Learned estimates of DFT results for known or invented materials (not calculations):

Calculations on Sm5Ti2Tl [I4/mcm, no. 140] with ML-r2SCAN, quasi-harmonic to first order yield a mean linear thermal expansion coefficient at 300 K from r2SCAN of 12.5 ×10⁻⁶ K⁻¹.

Calculations on the amorphous Ti0.8La0.2O1.9/ML MoTe2 interface with ML-r2SCAN with hybrid band edges (remark: a learned potential made the glass; this method failed a lab check) yield a CBM of Ti0.8La0.2O1.9 relative to MoTe2 of 0.51 eV.

With ML-r2SCAN with HSE06's shift, we obtain for amorphous Si37Al32Zr27Ti4 oxide (remark: a learned potential made the glass; this method failed a lab check) a predicted E_Tauc of 4.97 eV.

With ML-r2SCAN with HSE06's shift, we obtain for amorphous Si59Al41 oxynitride with 60% N (remark: a learned potential made the glass; this method failed a lab check) a predicted E_Tauc of 4.92 eV.